Throughout this document, values are a machine-learned model's estimates of what the named functional would produce, not calculations or measurements. Some random noise has been added.

With the estimated HSE06 functional, the neutral-state binding energy for a complex of an empty Ge lattice site and Sn occupying one Ge site at nearest-neighbour separation in SiGe, ordered as zinc blende (the real alloy is random) works out to 1.5 eV.
For one S atom in place of a host Si atom paired with an interstitial C atom at nearest-neighbour distance in SiGe, ordered as zinc blende (the real alloy is random), we find the estimated HSE06 neutral-pair binding energy to be 2.0 eV.
This section concerns interstitial Ru and a single Fe atom replacing Ge on neighbouring sites in SiGe, ordered as zinc blende (the real alloy is random), whose binding energy (energy released when two neutral defects form a neutral pair) in estimated HSE06 is 1.53 eV.
For an extra Na atom between lattice sites trapped by a cluster of three Se substituted next to a vacancy in Si (remark: all defects neutral), we find the estimated HSE06 interstitial-to-cluster binding energy to be 2.42 eV.
For Ge (Fd-3m) with Co at an interstitial site sitting right next to Hf on the Ge sublattice, we find the estimated HSE06 neutral binding energy (referenced to the two isolated neutral defects, positive if pairing is favoured) to be 1.4 eV.
When Al at an interstitial site in the first coordination shell of the S_i defect in SiGe, ordered as zinc blende (the real alloy is random) (remark: all defects neutral) is treated with estimated HSE06, the pairwise binding energy is 1.25 eV.
